# Machine-learning estimates for possibly hypothetical materials (not calculations)

BaLaBS4 (space group P21/m) was studied in ML-r2SCAN (remark: without LO-TO splitting), where its highest optical phonon frequency at Γ equals 615 cm-1.

Within ML-r2SCAN, KSc5S8 (space group C2/m) (remark: without LO-TO splitting) is found to have a highest optical phonon frequency at Γ of 381 cm-1.

Within ML-r2SCAN, ZnSiP2 (space group I4mm) (remark: without LO-TO splitting) is found to have a highest optical phonon frequency at Γ of 503 cm-1.

Mg2ZnSeS2 (space group Cmc21) was studied in ML-r2SCAN+rVV10 (remark: without LO-TO splitting), where its highest optical phonon frequency at Γ equals 352 cm-1.

K3Sc3US8 (space group R-3m) was studied in ML-r2SCAN+rVV10 (remark: without LO-TO splitting), where its highest optical phonon frequency at Γ equals 334 cm-1.

PdNF (space group P-1) was studied in ML-r2SCAN+rVV10 (remark: without LO-TO splitting), where its highest optical phonon frequency at Γ equals 2350 cm-1.

BaLaAlTiO6 (space group P4/nmm) was studied in ML-PBEsol+U (remark: without LO-TO splitting), where its highest optical phonon frequency at Γ equals 765 cm-1.

Within ML-r2SCAN, CuCdAlS3 (space group Cm) (remark: without LO-TO splitting) is found to have a highest optical phonon frequency at Γ of 451 cm-1.

Within ML-r2SCAN+rVV10, Cs2KPaTe4 (space group P2/m) (remark: without LO-TO splitting) is found to have a highest optical phonon frequency at Γ of 166 cm-1.

Within ML-r2SCAN+rVV10, Hg3TeS2 (space group I-43m) (remark: without LO-TO splitting) is found to have a highest optical phonon frequency at Γ of 249 cm-1.

Within ML-r2SCAN, Ce3Ag3TeS8 (space group R-3m) (remark: without LO-TO splitting) is found to have a highest optical phonon frequency at Γ of 273 cm-1.

Within ML-r2SCAN, Sr9Nb2CrN10 (space group Pm) (remark: without LO-TO splitting) is found to have a highest optical phonon frequency at Γ of 829 cm-1.